Properties predicted by machine learning for real and hypothetical materials.

At the ML-r²SCAN+rVV10 level, GaCuBa2Br3S (space group P-1) shows an estimated E_gap of 1.90 eV.

According to ML-r²SCAN, Zr6O2N (space group Pnnm) has a direction-averaged coefficient of linear thermal expansion (CLTE) at 300 K of 7.2 ppm/K.

According to ML-r²SCAN, Ga4Ca3BaGe4F4 (space group R-3c) (at a temperature of 300 K) has a κ_lat without phonon-isotope scattering of 3.7 W/mK.

At the ML-r²SCAN+rVV10 with HSE06 band edges level, a lithium interstitial (Li_i) in AlSc3Te6 (space group Cmc21) (in the growth environment that most promotes this defect) (remark: further charges may be stable) shows a formation energy ΔEf with the Fermi level at the center of the bandgap of 0.37 eV.

According to ML-r²SCAN, a (001) slab of OsSrSi (space group P4/nmm) has an E_surf of 0.26 J/m2.

According to ML-RPBE, a (011) slab of Zn4GdK (space group Imm2) has an OH adsorption energy (RPBE) of -1.27 eV.

According to ML-r²SCAN+rVV10, a Na(110) coating on molybdenum disilicide-type MoSi2(110) (remark: this method failed a lab check) has a work of separation (WoS) of 1.18 J/m2.

At the ML-r²SCAN+rVV10 level, a rhombohedral CuInO2(01-12)/rhombohedral InGaZnO4(11-20) stack (remark: this method failed a lab check) shows a work of interfacial separation of 1.25 J/m2.

At the ML-r²SCAN+rVV10 with HSE06 band edges level, a Ni(001) coating on B-type pentoxide-type Ta2O5(100) shows an electron barrier height of 0.99 eV.

According to ML-r²SCAN+rVV10, CdSbO2Br (space group Cmcm) (at a temperature of 300 K) has a κ_lat without phonon-isotope scattering of 3.3 W/mK.

According to ML-r²SCAN, Au2PdCa (space group R-3m) has a ΔEf of -0.63 eV per atom.

At the ML-r²SCAN+rVV10 level, a (100) slab of ZnScSb2 (space group Pmmn) shows an E_surf of 0.79 J/m2.